ML estimates for real and hypothetical materials (not calculations)

cubic CaO(100)/tetragonal LaOF(001) stack
functional: ML-r2SCAN+rVV10
remark: this method failed a lab check
W_sep: 0.95 J/m2

monoclinic MgV2O6(001)/trigonal BaSb2O6(11-20) stack
functional: ML-r2SCAN+rVV10
remark: this method failed a lab check
W_sep: 1.18 J/m2

Fm-3m RbH(110) on P21/c HfO2(111)
functional: ML-r2SCAN+rVV10
remark: this method failed a lab check
W_sep: 0.85 J/m2

hexagonal TaSi2(10-10)/hexagonal NbN(10-10) stack
functional: ML-r2SCAN+rVV10
remark: this method failed a lab check
W_sep: 2.68 J/m2

cubic LaPb3(100)/orthorhombic ZrGeTe4(010) stack
functional: ML-r2SCAN+rVV10
remark: this method failed a lab check
W_sep: 0.87 J/m2

tetragonal CuAlSe2(110)/trigonal BaMg2Sb2(0001) stack
functional: ML-r2SCAN+rVV10
remark: this method failed a lab check
W_sep: 0.66 J/m2

cubic SrMg(110)/cubic Cu3VS4(110) stack
functional: ML-r2SCAN+rVV10
remark: this method failed a lab check
W_sep: 1.71 J/m2

P6222 CrSi2(10-10) on P63/mmc SrCuAs(11-20), fit 2
functional: ML-r2SCAN+rVV10
remark: this method failed a lab check
W_sep: 2.17 J/m2

monoclinic ZrO2(11-1)/cubic ZrO2(111) stack
functional: ML-r2SCAN+rVV10
remark: this method failed a lab check
W_sep: 2.70 J/m2

orthorhombic InGaN2(100) [wurtzite (11-20)]/monoclinic Ga2O3(100) stack, fit 2
functional: ML-r2SCAN+rVV10
remark: this method failed a lab check
W_sep: 1.61 J/m2

cubic Ag(111)/hexagonal Ta2AlC(0001) stack
functional: ML-r2SCAN+rVV10
remark: this method failed a lab check
W_sep: 3.43 J/m2

cubic Cu3Au(110)/hexagonal Zr(0001) stack
functional: ML-r2SCAN+rVV10
remark: this method failed a lab check
W_sep: 3.79 J/m2